Estimates from a network trained on simulations for materials that may not exist (not simulated directly)

[ML-DFT (r2SCAN)] V (Pm-3n, #223), silver dissolved at low concentration: dissolution energy from the elemental solute = 0.9 eV
[ML-DFT (r2SCAN)] a-La2O3–Sc2O3 (61 mol% La2O3, 39 mol% Sc2O3) (remark: a learned potential made the glass): static dielectric constant = 24